The numbers that follow are not calculations or measurements: all are machine-learned estimates of what the specified method would give. Some random noise has been added.

The entry for germanium containing interstitial S attached to a vacancy decorated with four Se on adjacent substitutional sites (remark: all defects neutral) records the ML-predicted HSE06 interstitial trapping energy as about 1.4 eV.
Property: attachment energy (one extra neutral interstitial joining a neutral cluster, positive if bound); system: an interstitial Co atom bound to the vacancy-dopant cluster Ga3V in Ge (Fd-3m); ML-predicted HSE06 value: 2.5 eV.
Question: For the Cl interstitial trapped by a dopant-vacancy complex of composition Si2V in germanium, what is the interstitial trapping energy (energy before capture minus energy after, neutral charge states throughout) in ML-predicted HSE06? Answer: 2.9 eV.
With exchange and correlation described by ML-predicted HSE06, the neutral complex binding energy for SiGe, ordered as zinc blende (the real alloy is random) containing Nb occupying one Ge site and the Ni_i defect as nearest neighbours is about 1.9 eV.
The entry for one Fe atom in an interstitial position attached to a complex of one vacancy and four N on adjoining lattice sites in Si (Fd-3m) records the ML-predicted HSE06 trapping energy (energy released when the neutral cluster binds one more neutral interstitial) as 0.6 eV.
The entry for the vacancy-centred Ga2V cluster in silicon after capturing a single Pd interstitial records the ML-predicted HSE06 trapping energy (energy released when the neutral cluster binds one more neutral interstitial) as 3.1 eV.
Based on ML-predicted HSE06, the binding energy (energy released when two neutral defects form a neutral pair) for the Ni_i defect and the Sc-on-Si substitution side by side in SiGe, ordered as zinc blende (the real alloy is random) is estimated at about 1.0 eV.
The ML-predicted HSE06 number for the binding energy (drop in energy from two distant neutral defects to one neutral pair) of vanadium at an interstitial site immediately neighbouring Cl occupying one Si site in Si is about 2.20 eV.
[ML-predicted HSE06] The total vacancy-dopant binding energy for a monovacancy with two C and one P substituted in its first shell in germanium (remark: all defects neutral) is 1.64 eV.
